- CsSi27Sb3 [P-31m], (0001) surface: ML-r²SCAN γ_surf 0.2 J/m^2
- Rb3CF7 [P4/mbm]: ML-r²SCAN static dielectric constant ε0 6.3
- LaGa5Cu3Pd12Au3 [R-3m], (11-23) facet: ML-BEEF-vdW, on RPBE's structures BEEF-vdW adsorption energy of CO -1.2 eV
- Cd3SnBr8 [R-3m]: ML-r2SCAN+U+rVV10 E_form -1.0 eV per atom
- TiSe(10-10) on hexagonal BN(0001): ML-r2SCAN+rVV10 with HSE06 band edges (remark: this method failed a lab check) n-type SBH 2.8 eV
- Rb6Ag3BrCl8 [P3c1]: ML-r2SCAN+rVV10 hole mass 4 m₀
- Ba3SiO5 [P4/ncc]: ML-r2SCAN0 static dielectric constant ε0 17
- Sn(100)–V-ended VB2(0001) interface: ML-r2SCAN+rVV10 (remark: this method failed a lab check) work of separation 3.5 J/m^2
- F-43m ZnTe(110) on I4/mmm Bi2O2Se(112), fit 3: ML-r2SCAN+rVV10 with HSE06 band edges ΔEv (ZnTe relative to Bi2O2Se) 0.9 eV
- Ga2Al2Sn [I4/mmm], (301) surface: an ML model of the study of adsorption in HSE06+D4 (starting from r2SCAN's structures) HSE06-D4 adsorption energy of H2O -0.6 eV
- Pt2GaSe5F [P-1]: ML-r2SCAN+rVV10 hole mass 0.9 m₀
- ThZr3S8 [P-3m1]: ML-r²SCAN predicted bandgap energy 1.5 eV